Machine-learning estimates, not calculations

Formula & Theory & Remark & Ideal work of separation (W_sep) [J m-2] \\
\hline
SnF3(100) [Fm-3m] on HfPdSn(100) [F-43m] & ML-predicted r2SCAN+rVV10 & - & 1.09 \\
Tc(0001) [P6_3/mmc] on Al2O3(100) [C2/m] & ML-predicted r2SCAN+rVV10 & this method failed a lab check: work of separation & 1.04 \\
P4mm PbTiO3(100) on P213 FeSi(100) & ML-predicted r2SCAN+rVV10 & - & 1.8 \\
TmIn3(111) [Pm-3m] on MoP(10-11) [P-6m2] & ML-predicted r2SCAN+rVV10 & - & 2.65 \\
V3S(110) [I-42m] on LuIr2(111) [Fd-3m] & ML-predicted r2SCAN+rVV10 & - & 4.09 \\
Pnma IrGe(001) on Cmcm HfSi2(021) & ML-predicted r2SCAN+rVV10 & - & 3.02 \\
Co(10-10) [P6_3/mmc] on AlP(110) [F-43m] & ML-predicted r2SCAN+rVV10 & this method failed a lab check: work of separation & 2.34 \\
Ti(10-11) [P6_3/mmc] on Ag3PSe4(010) [Pmn2_1] & ML-predicted r2SCAN+rVV10 & this method failed a lab check: work of separation & 3.2 \\
Co2MnSi(110) [Fm-3m] on GdScO3(100) [Pnma] & ML-predicted r2SCAN+rVV10 & this method failed a lab check: work of separation & 1.63 \\
Ar(111) [Fm-3m] on CdCl2(0001) [R-3m] & ML-predicted r2SCAN+rVV10 & - & 0.14 \\
FeCo(110) [Pm-3m] on LaCu2(10-11) [P6/mmm] & ML-predicted r2SCAN+rVV10 & - & 3.01 \\
R-3m PtCoO2(01-12) on Pm-3m LaPd3(111) & ML-predicted r2SCAN+rVV10 & - & 2.19 \\